Li4Al20O31 (lithium aluminum oxide) (R3) by ML-HSE06 hybrid DFT => predicted energy gap 5.35 eV
CsRb2Br6O6 (R3) by ML-HSE06 hybrid DFT => predicted energy gap 1.11 eV
Na2YAl3InPS8 (R3) by ML-HSE06 hybrid DFT => predicted energy gap 2.74 eV
Li2Yb2AsP (P4mm) by ML-HSE06 hybrid DFT => predicted energy gap 1.18 eV
Zr6MnBi9I14 (zirconium manganese bismuth iodide) (R-3) by ML-HSE06 hybrid DFT => predicted energy gap 0.73 eV
Mg4SnSi (magnesium tin silicide) (P4/mmm) by ML-HSE06 hybrid DFT => predicted energy gap 0.30 eV
La3Bi5O12 (lanthanum bismuth oxide) (I-43m) by ML-HSE06 hybrid DFT => predicted energy gap 4.11 eV
Li2BaSiS4 (I-42m) by ML-G0W0 with spin-orbit coupling => predicted energy gap 4.52 eV
Na2Cu2USb4 (C2/m) by ML-HSE06 hybrid DFT => predicted energy gap 0.00 eV
Pb2GaSbS5 (Cmce) by ML-DD-r2SCANH with spin-orbit coupling => predicted energy gap 1.85 eV
C6H12N2O7P2 (P-1) by ML-HSE06 hybrid DFT => predicted energy gap 5.46 eV
Li2Al2Se3S (C2) by ML-GW (G₀W₀@r2SCAN) => predicted energy gap 5.01 eV
Ge9Si (I-4) by ML-HSE06 with spin-orbit coupling => predicted energy gap 0.86 eV
TlCuS (thallium copper sulfide) (P6_3/mmc) by ML-HSE06 hybrid DFT => predicted energy gap 0.52 eV
Li12AgTi5Si6O29 (P4mm) by ML-HSE06 hybrid DFT => predicted energy gap 2.15 eV
PbMnO3 (lead manganese oxide) (Cmcm) by ML-HSE06 hybrid DFT => predicted energy gap 1.44 eV
CoVO4 (cobalt vanadium oxide) (P2/c) by ML-HSE06 hybrid DFT => predicted energy gap 2.23 eV
CaRu2SiAs (I4mm) by ML-HSE06 hybrid DFT => predicted energy gap 0.00 eV
LaSbO4 (P2_1/c) by ML-HSE06 hybrid DFT => predicted energy gap 4.75 eV
K14Cu2HgAs6 (potassium copper mercury arsenide) (R-3m) by ML-HSE06 hybrid DFT => predicted energy gap 1.44 eV
ThNBr (P4/nmm) by ML-DD-r2SCANH with spin-orbit coupling => predicted energy gap 4.03 eV
NiSiAu2 (R3m) by ML-HSE06 hybrid DFT => predicted energy gap 0.00 eV
SbH2C3SN2Cl2 (P2_1/c) by ML-HSE06 hybrid DFT => predicted energy gap 2.94 eV
HfNiSn intermetallic (F-43m) by ML-GW (G₀W₀@r2SCAN) => predicted energy gap 0.60 eV
Zn2InSnO6 (zinc indium tin oxide) (Pnma) by ML-G0W0 with spin-orbit coupling => predicted energy gap 1.52 eV
CsGeS (P6_3/mmc) by ML-HSE06 with spin-orbit coupling => predicted energy gap 0.25 eV
Hf2CO2 (C2/m) by ML-HSE06 hybrid DFT => predicted energy gap 1.21 eV
Ba3Al3BO9 (Pc) by ML-HSE06 hybrid DFT => predicted energy gap 5.64 eV
Na2TiCl5F (P1) by ML-HSE06 hybrid DFT => predicted energy gap 3.47 eV
TlGaS3 (thallium gallium sulfide) (Pna2_1) by ML-HSE06 hybrid DFT => predicted energy gap 2.31 eV
NaBa2BrO6 (Pm-3) by ML-HSE06 hybrid DFT => predicted energy gap 3.56 eV
Sr3Pu2NpMn9O18 (P4/mmm) by ML-HSE06 hybrid DFT => predicted energy gap 1.53 eV